Output of a DFT surrogate (not simulated directly):

At the ML-HSE06 level, orthorhombic La₄GeS₃ (Cmc2₁, orthorhombic) shows an estimated E_gap of 0.0 eV. According to ML-r2SCAN, monoclinic Pd₅Ag₅Au₂ (C2/m, monoclinic) has an incompressibility of 142 GPa. At the ML-r2SCAN level, cubic Gd₂Ni₂O₇ (Fd3̄m, cubic) shows an incompressibility of 201 GPa. At the ML model of the study of a defect (r2SCAN, against HSE06's band edges) level, La on Sr's site in SrThSe3 (Pnma) (remark: further charges may be stable) shows a mid-gap defect formation energy in the most favourable chemical-potential limit of -0.8 eV. At the ML-r2SCAN+rVV10 level, a Ru(101̄0) contact to 1L-GeSe shows an unrelaxed separation energy per unit area of 3.9 J m-2. At the ML model of a learned potential level, amorphous Ga52Sb48 shows a mass density (ρ) of 5.3 g cm⁻³. According to ML-HSE06, triclinic Si₂₄OTe₄₇ (P1, triclinic) has an estimated E_gap of 1.1 eV. At the ML-r2SCAN+U level, the In–Fe antisite pair in tetragonal Li₂FeInO₄ (I4̄m2, tetragonal) (charge: 0) shows an energy required to interchange two atoms on nearby lattice sites of -0.1 eV.